Estimates for ideal, clean interfaces

MoO$_{2}$(100) (P4$_{2}$/mnm) on MgO$_{2}$H$_{2}$(0001) (P$\bar{3}$m1) | ML-estimated r2SCAN+rVV10 (remark: this method failed a lab check: work of separation) | W$_{sep}$: 0.55 J m⁻²